Crystal & Functional & Work of separation without relaxation [J/m2] \\
\hline
single-layer SnO on a Pd(100) electrode & ML-r2SCAN+rVV10 & 2.5 \\